Learned estimates of DFT results for known or invented materials

TlTbS2 (space group R-3m) was studied in ML-r²SCAN+rVV10 (remark: 4f moments left out), where its net magnetic moment equals 0.000 μB/atom.